Estimates for ideal, clean interfaces

{"formula": "Pm-3m HoTl(111) on Pmmn RuB2(001)", "xc": "surrogate r2SCAN+rVV10", "ideal work of separation [J/m2]": 3.5}
{"formula": "Pnma YFeO3(001) on I4/mmm Na2HgO2(110)", "xc": "surrogate r2SCAN+rVV10", "ideal work of separation [J/m2]": 1.1}
{"formula": "I4/mcm Pt3Ge(101) on P42/mnm MgF2(101)", "xc": "surrogate r2SCAN+rVV10", "remark": "this method failed a lab check: work of separation", "ideal work of separation [J/m2]": 0.6}
{"formula": "hexagonal Nb3Se4(10-10) on top of orthorhombic Co2Si(001)", "xc": "surrogate r2SCAN+rVV10", "ideal work of separation [J/m2]": 1.9}
{"formula": "tetragonal Mo2B(211) on top of trigonal Co2AlSi2(01-11)", "xc": "surrogate r2SCAN+rVV10", "ideal work of separation [J/m2]": 3.9}
{"formula": "monoclinic Ta2Te3(20-1) on top of TaN(10-11) [P-62m]", "xc": "surrogate r2SCAN+rVV10", "ideal work of separation [J/m2]": 0.8}
{"formula": "TiSi2(010) [Fddd] on top of tetragonal Ta2Ni(110)", "xc": "surrogate r2SCAN+rVV10", "ideal work of separation [J/m2]": 5.3}
{"formula": "cubic PaN(100) on top of cubic ScSe(100)", "xc": "surrogate r2SCAN+rVV10", "ideal work of separation [J/m2]": 1.2}
{"formula": "tetragonal TaRu(110) on top of cubic Na(110)", "xc": "surrogate r2SCAN+rVV10", "ideal work of separation [J/m2]": 1.5}
{"formula": "Fm-3m LaSb(100) on I41/amd Mg2NF(001)", "xc": "surrogate r2SCAN+rVV10", "remark": "this method failed a lab check: work of separation", "ideal work of separation [J/m2]": 0.7}
{"formula": "cubic CoAl(110) on top of hexagonal NbAu2(10-10)", "xc": "surrogate r2SCAN+rVV10", "ideal work of separation [J/m2]": 4.1}
{"formula": "tetragonal AgAuF4(112) on top of cubic Si(111)", "xc": "surrogate r2SCAN+rVV10", "ideal work of separation [J/m2]": 3.9}
{"formula": "Fm-3m HfN(100) on Pmn21 Te2SO7(010)", "xc": "surrogate r2SCAN+rVV10", "remark": "this method failed a lab check: work of separation", "ideal work of separation [J/m2]": 1.5}
{"formula": "cubic LaRh2(110) on top of cubic HoHg(110)", "xc": "surrogate r2SCAN+rVV10", "ideal work of separation [J/m2]": 3.1}
{"formula": "monoclinic TaTe2(20-1) on top of TiSi2(010) [Cmcm]", "xc": "surrogate r2SCAN+rVV10", "ideal work of separation [J/m2]": 1.3}
{"formula": "Nb(110) bonded to ζ-Fe2N-type Mo2C(101)", "xc": "surrogate r2SCAN+rVV10", "remark": "this method has passed no lab check, and failed one on pairs that react", "ideal work of separation [J/m2]": 4.6}
{"formula": "orthorhombic V2B3(010) on top of tetragonal ZnIn2Te4(100)", "xc": "surrogate r2SCAN+rVV10", "remark": "this method failed a lab check: work of separation", "ideal work of separation [J/m2]": 1.7}
{"formula": "P-6m2 MoP(0001) on P3121 AlPO4(10-10)", "xc": "surrogate r2SCAN+rVV10", "remark": "this method failed a lab check: work of separation", "ideal work of separation [J/m2]": 1.2}
{"formula": "orthorhombic Ag3Sn(100) on top of trigonal AgScSe2(10-10)", "xc": "surrogate r2SCAN+rVV10", "remark": "this method failed a lab check: work of separation", "ideal work of separation [J/m2]": 0.9}
{"formula": "cubic ThRh3(111) on top of hexagonal Si3N4(10-10)", "xc": "surrogate r2SCAN+rVV10", "remark": "this method failed a lab check: work of separation", "ideal work of separation [J/m2]": 3}
{"formula": "cubic V(110) on top of hexagonal CuS(0001)", "xc": "surrogate r2SCAN+rVV10", "ideal work of separation [J/m2]": 5}
{"formula": "orthorhombic InI(010) on top of rhombohedral AlF3(10-14)", "xc": "surrogate r2SCAN+rVV10", "ideal work of separation [J/m2]": 0.2}
{"formula": "R-3m RbTmO2(0001) on R-3m SmSI(0001)", "xc": "surrogate r2SCAN+rVV10", "ideal work of separation [J/m2]": 0.3}
{"formula": "cubic Fe(110) on top of tetragonal CaMoO4(112)", "xc": "surrogate r2SCAN+rVV10", "remark": "this method failed a lab check: work of separation", "ideal work of separation [J/m2]": 1.2}
{"formula": "rhombohedral Pd20Te7(01-12) on top of hexagonal ZnS(10-10) [4H polytype]", "xc": "surrogate r2SCAN+rVV10", "remark": "this method failed a lab check: work of separation", "ideal work of separation [J/m2]": 1.1}
{"formula": "Pm-3m HoRh(111) on F-43m GaAs(111)A", "xc": "surrogate r2SCAN+rVV10", "remark": "this method failed a lab check: work of separation", "ideal work of separation [J/m2]": 2.6}
{"formula": "R-3m GeSb2Te4(0001) on F-43m GaP(111)B", "xc": "surrogate r2SCAN+rVV10", "ideal work of separation [J/m2]": 0.5}
{"formula": "P42/mnm TiO2(101) on R-3m B6O(10-11)", "xc": "surrogate r2SCAN+rVV10", "ideal work of separation [J/m2]": 3.4}
{"formula": "rhombohedral PtCoO2(0001) on top of cubic ZnTe(111)A", "xc": "surrogate r2SCAN+rVV10", "remark": "this method failed a lab check: work of separation", "ideal work of separation [J/m2]": 2.6}
{"formula": "tetragonal LaCuOS(102) on top of orthorhombic Ge2ON2(110)", "xc": "surrogate r2SCAN+rVV10", "ideal work of separation [J/m2]": 1.4}
{"formula": "tetragonal HfO2(001) on top of cubic CaO(100)", "xc": "surrogate r2SCAN+rVV10", "ideal work of separation [J/m2]": 1}
{"formula": "cubic PaAs(100) on top of cubic Pd(110)", "xc": "surrogate r2SCAN+rVV10", "ideal work of separation [J/m2]": 4.1}